Y3Zn4Sn2 [C2/m]
functional: ML-r²SCAN
g(E<sub>F</sub>): 0.38 per eV per atom

Sc<sub>19</sub>Al<sub>6</sub>Ni<sub>9</sub>Pd<sub>2</sub>Au<sub>4</sub> [P6<sub>3</sub>/mmc]
functional: ML-r²SCAN
g(E<sub>F</sub>): 0.62 per eV per atom

KEuSnS<sub>4</sub> [P2<sub>1</sub>]
functional: ML-r²SCAN+rVV10
g(E<sub>F</sub>): 0.35 per eV per atom

Cu<sub>3</sub>TlS<sub>4</sub> [Aea2]
functional: ML-r²SCAN
g(E<sub>F</sub>): 0.63 per eV per atom